Estimates for ideal, clean interfaces

According to ML-predicted r2SCAN+rVV10, Im-3m Fe(100) with a Pnma ZrGe(001) overlayer has an ideal work of separation (W_sep) of 2.9 J m⁻². According to ML-predicted r2SCAN+rVV10, Fm-3m K2S(110) with a Fd-3m MgSc2S4(110) overlayer has an ideal work of separation (W_sep) of 0.7 J m⁻². According to ML-predicted r2SCAN+rVV10, P4mm BaTiO3(100) with a F-43m InP(100) overlayer has an ideal work of separation (W_sep) of 1.2 J m⁻². According to ML-predicted r2SCAN+rVV10, P6_3mc CdBr2(0001) [4H polytype] with a P-3m1 Co2AlSi2(0001) overlayer (remark: this method failed a lab check: work of separation) has an ideal work of separation (W_sep) of 0.3 J m⁻². According to ML-predicted r2SCAN+rVV10, Fm-3m Pt(100) with a Cmcm TiSi2(010) overlayer has an ideal work of separation (W_sep) of 5.1 J m⁻². According to ML-predicted r2SCAN+rVV10, I4_1md TaP(101) with a P6_3/mmc Hf(10-11) overlayer has an ideal work of separation (W_sep) of 5.1 J m⁻². At the ML-predicted r2SCAN+rVV10 level, Immm CsS(011) on R-3m KNdS2(10-14) shows an ideal work of separation (W_sep) of 0.3 J m⁻². According to ML-predicted r2SCAN+rVV10, Imm2 Cu2SnTe3(121) with a P-3m1 Ag2F(01-11) overlayer has an ideal work of separation (W_sep) of 0.9 J m⁻². According to ML-predicted r2SCAN+rVV10, P-3m1 Ni2In3(0001) with an I4/mmm WSi2(110) overlayer has an ideal work of separation (W_sep) of 2.3 J m⁻². At the ML-predicted r2SCAN+rVV10 level, I4/mmm MoSi2(101) with a Pnma PdGe(011) overlayer shows an ideal work of separation (W_sep) of 2.3 J m⁻². According to ML-predicted r2SCAN+rVV10, Os(0001) on WO2(100) (tugarinovite structure) (remark: this method has passed no lab check, and failed one on pairs that react) has a separation work of 2.3 J m⁻². According to ML-predicted r2SCAN+rVV10, Im-3m Li(100) on R-3m Ca2PI(10-14) (remark: this method failed a lab check: work of separation) has an ideal work of separation (W_sep) of 0.6 J m⁻².